Estimates, from a fitted model

compound | ML-estimated highest zone-center phonon frequency [cm⁻¹]
C₂NaO₆Ti, 1500
bismuth silver zinc oxide (Bi₂Ag₀.₂₉Zn₀.₇₁O₄), 660
BAsO3, 1200
C₄CoF₃KO₄, 1700
Yb-Ca-Pd-Al compound Yb₀.₁Ca₀.₉Pd₂Al₃, 380
strontium gadolinium platinum oxide (SrGd₂PtO₅), 680
Er2Ni3Fe, 250
C₂ClF₆O₄RbS₂, 1600
ZrB₁₁.₉₄Ga₀.₀₆, 1100
titanium tungsten oxide (TiWO₄), 770
Ca₂Cl₇P₄, 460
YbPSe3 (R-3), 410
Ca₄Mg₂O₂₁Sc₂Si₆, 1000
zirconium tin sulfide (ZrSnS) (P4/nmm, no. 129), 300
CdP₂Sb, 380
BiCa₄OP, 380
Zn₂NCl₀.₃₅Br₀.₆₅, 620
O₁₄ScV₅, 1000
Mg₂As₀.₉P₁.₁O₇, 1200
CrS6SbSr2, 400
Fe5FS5 (C2/m), 430
tin selenide (SnSe₃), 250
AgAsC₂, 1500
lithium potassium palladium carbide (LiKPdC₂), 1900